La2(SeO3)3 [Pnma], F on O's site / ML-r2SCAN with HSE06 band edges (remark: further charges may be stable) / ε(0/-) − Ev: 2.5 eV